Machine-learning estimates, not calculations

Compound & Theory & Remark & Interfacial work of separation [J m-2] \\
\hline
MnO(100)/CsN$_3$(112) & surrogate r²SCAN+rVV10 & - & 0.62 \\
Pbcn Mo2C(010) on P63/mmc NiSb(0001) & surrogate r²SCAN+rVV10 & - & 4.24 \\
Ni$_3$C(01$\bar{1}$2)/BP(110) & surrogate r²SCAN+rVV10 & this method failed a lab check: work of separation & 3.34 \\
WSi$_2$(001)/Ir$_2$P(100) & surrogate r²SCAN+rVV10 & - & 5.56 \\